Learned estimates of DFT results for possibly hypothetical materials (not simulated directly)

Crystal & Symmetry & Functional & Result \\
\hline
tetragonal SrRh$_{4}$Al$_{6}$ & I$\bar{4}$2m & ML-r2SCAN meta-GGA & plasma frequency 3.25 eV \\
hexagonal CsCu$_{2}$Au$_{3}$ & P6/mmm & ML-r2SCAN meta-GGA & plasma frequency 5.14 eV \\
orthorhombic HfCu$_{2}$GeIr$_{2}$Rh$_{7}$ & Imma & ML-r²SCAN, from the Fermi surface & mean plasma frequency 3.76 eV \\
orthorhombic Bi$_{2}$FeIrO$_{8}$ & Cmmm & ML-r²SCAN+U & plasma frequency 1.93 eV \\
Ru3Be17 & Im-3 & ML-r2SCAN meta-GGA & plasma frequency 2.86 eV \\
trigonal Lu$_{3}$Hf$_{3}$ThZrCo$_{4}$ & P3m1 & ML-r2SCAN meta-GGA & plasma frequency 2.41 eV \\
tetragonal CoRh$_{6}$Ni & P4/mmm & ML-r2SCAN meta-GGA & plasma frequency 5.60 eV \\
CeMn4Te4 & P42/nmc & ML-r2SCAN meta-GGA & plasma frequency 0.60 eV \\
tetragonal La$_{5}$Pd$_{2}$As & I4/mcm & ML-r2SCAN meta-GGA & plasma frequency 2.07 eV \\
rhombohedral Y$_{3}$MgIr$_{8}$ & R3m & ML-r2SCAN meta-GGA & plasma frequency 2.87 eV \\
tetragonal Sc$_{2}$SbAuO & P4/mmm & ML-r2SCAN meta-GGA & plasma frequency 3.01 eV \\
orthorhombic Sr$_{2}$Hf$_{2}$Sn$_{3}$ & Cmcm & ML-r2SCAN meta-GGA & plasma frequency 1.96 eV \\
Sc5Pd4Zn & P4/mmm & ML-r2SCAN meta-GGA & plasma frequency 5.42 eV \\
trigonal PbIr$_{2}$O$_{6}$ & P$\bar{3}$1m & ML-r2SCAN meta-GGA & plasma frequency 1.81 eV \\
tetragonal Er$_{3}$Ti$_{5}$ZnRh$_{3}$ & P4/mbm & ML-r2SCAN meta-GGA & plasma frequency 2.12 eV \\
orthorhombic V$_{3}$Rh$_{7}$ & Immm & ML-r2SCAN meta-GGA & plasma frequency 3.90 eV \\